Crystal, Symmetry, Method, Result
Ba3B6S11Cl2, No. 4, ML-DFT-HSE06, electronic permittivity 4.15
LiBeInSeS2, No. 29, ML-DFT-r2SCAN, electronic permittivity by r2SCAN 5.23
Sn2O3(OH)2, No. 12, ML-r2SCAN+U+rVV10 and HSE06, electronic permittivity 3.32
manganese pyrophosphate (Mn2P2O7), No. 2, ML-r2SCAN+U and HSE06, electronic permittivity 2.89
Bi15ScSe24, No. 5, ML-DFT-HSE06, electronic permittivity 14.1
Tm3MnGaS7, No. 173, ML-DFT-HSE06, electronic permittivity 6.49
AgNa2ScO2, No. 58, ML-DFT-HSE06, electronic permittivity 5.65
Li5LuSi4N8, Pm, ML-DFT-r2SCAN, electronic permittivity 4.37
NaScP2O7, P21/c, ML-DFT-HSE06, electronic permittivity 2.52
perovskite TbVO3, No. 62, ML-r2SCAN+U and HSE06, electronic permittivity 4.72
CaMg3Ga4S10, No. 164, ML-r2SCAN and r2SCAN+rVV10, electronic permittivity 5.10
Ca4P2S, P42/mnm, ML-DFT-r2SCAN, electronic permittivity 5.98
NaAg3O4, P21/c, ML-r2SCAN and HSE06, electronic permittivity 8.0
KMg4Sb3O12, R3, ML-DFT-HSE06, electronic permittivity 3.10
AgPd2F5, No. 12, ML-DFT-r2SCAN, electronic permittivity 3.95
Ca2CO4, No. 7, ML-DFT-r2SCAN, electronic permittivity by r2SCAN 2.91
CeCuSe2, No. 14, ML-DFT-HSE06, electronic permittivity 8.6
Al4GeO8, C2/m, ML-r2SCANh, electronic permittivity 2.95
BaGeH4, No. 14, ML-DFT-r2SCAN, electronic permittivity by r2SCAN 4.96
Sc2S3, C2, ML-DFT-HSE06, electronic permittivity 6.60
MgBe3H28C16O24, No. 115, ML-DFT-HSE06, electronic permittivity 2.36
Tl2ThSe3, No. 12, ML-DFT-r2SCAN, electronic permittivity by r2SCAN 7.58
NdBi2O4Br, P4/mmm, ML-DFT-r2SCAN, electronic permittivity 5.44
BaGe2As2, No. 14, ML-DFT-r2SCAN, electronic permittivity by r2SCAN 12.3